# Properties predicted by machine learning for real and hypothetical materials (not simulated directly)

crystal, symmetry, case, method, result
RuGaCa2O6, No. 12, -, ML-r2SCAN and HSE06, static dielectric constant ε0 23.5
Zr, No. 191, dilute-limit Mn incorporation, ML-r2SCAN, ΔH_sol (elemental solute reference) 0.37 eV